Machine-learning estimates, not calculations

## film of P63/mcm Zr5Si3 (10-10) on Ia-3 La2O3 (110)
surrogate r2SCAN+rVV10 results
remark: this method failed a lab check: work of separation
W_sep: 1.84 J/m^2

## film of Pm-3m YPt3 (111) on Pm-3m Ni3Si (111)
surrogate r2SCAN+rVV10 results
W_sep: 3.5 J/m^2

## film of R-3 ZnPtF6 (01-12) on Fdd2 Au2O3 (010)
surrogate r2SCAN+rVV10 results
W_sep: 0.72 J/m^2

## film of Im-3m Ta (110) on Fd-3m C (111)
surrogate r2SCAN+rVV10 results
remark: this method failed a lab check: work of separation
W_sep: 6.13 J/m^2